PrN (100) [Fm-3m]/YAsS (101) [Pnma] by ML-r2SCAN+rVV10 (remark: this method failed a lab check) => W$_{sep}$ 0.9 J/m2
K2PbNi2O6 (C2/m) by ML-r²SCAN => predicted electronic band gap 0.7 eV
CaAg (111) [Cmcm]/ZnGa$_{2}$O$_{4}$ (100) [Fd-3m] interface by ML-r2SCAN+rVV10 with HSE06 band edges (remark: this method failed a lab check) => Schottky barrier to the conduction band 0.5 eV
Hf$_{4}$NbN$_{5}$ (I4/m), neutral Hf vacancy, in the hafnium-rich limit by ML-r²SCAN => energy of formation 1.7 eV
interface of β-AlGaO$_{3}$ with β-Al$_{0.25}$In$_{0.25}$Ga$_{1.5}$O$_{3}$, strained to β-In$_{0.25}$Ga$_{1.75}$O$_{3}$ (−201) by an ML model of a dielectric-dependent hybrid+SOC (remark: this method failed a lab check) => VBM of the first layer relative to the second layer -0.2 eV
InAlTe$_{2}$ (P-3m1), (10-11) face by ML-r2SCAN+rVV10 => surface formation energy 0.4 J/m2
Ir (111) bonded to Si-terminated W$_{5}$Si$_{3}$ (110) by ML-r2SCAN+rVV10 (remark: this method failed a lab check) => W$_{sep}$ 4.3 J/m2
CoAl (110) [Pm-3m]/ZrO$_{2}$ (100) [P4$_{2}$/nmc] interface, coincidence cell 2 by ML-r2SCAN+rVV10 with HSE06 band edges (remark: this method failed a lab check) => Schottky barrier to the conduction band 1.7 eV
Mn4NiY3 (I4/mmm), (101) surface by ML-r2SCAN+rVV10 => surface formation energy 1.4 J/m2
Cr4C3N (Pmm2) by ML-r²SCAN => formation enthalpy -0.1 eV per atom
Ga$_{4}$SnS$_{7}$ (Pmn2$_{1}$), F at the S position by ML-HSE (remark: further charges may be stable) => trap level E$_{t}$ − E$_{v}$ (+/0) 2.1 eV
Co3Cu2Ge2 (Immm) by ML-r²SCAN => formation enthalpy 0.0 eV per atom
monolayer GaTe supported on Ta$_{2}$Se by ML-r2SCAN+rVV10 with HSE06 band edges (remark: this method failed a lab check) => Schottky barrier to the conduction band 0.4 eV
boron oxide (B$_{2}$O$_{3}$) (Pnnm) by ML-HSE => predicted electronic band gap 9.7 eV
Ti$_{3}$Cu$_{4}$ on Ge (111) by ML-r²SCAN => interface energy E$_{int}$ -0.4 J/m2
CeInO (P4/nmm), (001) face by ML-r2SCAN+rVV10 => surface formation energy 0.9 J/m2
ScAsS3 (Pnma) by ML-r2SCAN+rVV10 (remark: without LO-TO splitting) => highest-frequency Γ mode without LO–TO splitting 391 cm⁻¹
Nb$_{2}$InB$_{3}$ (Cmcm) by ML-r²SCAN => formation enthalpy -0.6 eV per atom
Rh on α-Ga$_{2}$O$_{3}$ (0001) by ML-r2SCAN with HSE06 band edges (remark: this method failed a lab check) => Schottky barrier to the conduction band 1.5 eV
amorphous S$_{36}$Se$_{28}$Ta$_{7}$Zn$_{29}$ by ML-r2SCAN+rVV10 (remark: a learned potential made the glass) => density 4.5 g/cm^3
Immm CsS(011) on C2/c Y2MoO6(010), fit 2 by ML-r2SCAN+rVV10 with HSE06 band edges => VBM of the film relative to the substrate 2.4 eV
BaP$_{4}$Pt$_{2}$S$_{14}$ (P3) by ML-HSEsol => static relative permittivity 9
β-Al0.25In0.5Ga1.25O3/β-AlGaO3 on β-Ga2O3(−201) by an ML model of a dielectric-dependent hybrid+SOC (remark: this method failed a lab check) => VBM of the first layer relative to the second layer 0.5 eV
MnCoSi on AlN (10-10) by ML-r2SCAN with HSE06 band edges (remark: this method failed a lab check) => Schottky barrier to the conduction band 2.7 eV
BaUTe2 (P63/mmc), (10-12) surface by ML-r2SCAN+rVV10 => surface formation energy 0.7 J/m2
Sc$_{2}$RuGa (Fm-3m), (100) face by ML-r²SCAN => surface formation energy 1.7 J/m2
Ba2Fe3Sb2O2 (I4/mmm), (103) surface by ML-r²SCAN => work function Φ 3.1 eV
SrZrO3 (P-6m2), O vacancy by ML-HSE (remark: further charges may be stable) => trap level E$_{t}$ − E$_{v}$ (+/0) 4.3 eV
Ba$_{6}$Sb$_{3}$IBr$_{2}$ (C2/m), (20-3) face by ML-r2SCAN+rVV10 => surface formation energy 0.4 J/m2
Pt$_{20}$S$_{7}$ (R-3) by ML-r²SCAN => bulk modulus B 190 GPa
amorphous Se59Al32La9 oxide by ML-r²SCAN (remark: a learned potential made the glass) => predicted E$_{g}$ including tail states 3.3 eV
Ti3Sb on amorphous ZrO2 with 7 O/nm² between them by ML-r²SCAN (remark: a learned potential made the glass; this method failed a lab check) => EWF 3.7 eV